Calculated results with some random noise added

approximate HSE06 predicts that the C_Al-Hf_Al complex in α-Al2O3 has an equilibrium binding energy at mid-gap of 0.72 eV.
approximate r2SCAN predicts that S_int in the -2 charge state in polar orthorhombic HfO2 has a rate-limiting migration barrier (along [0 0 1]) of 0.91 eV.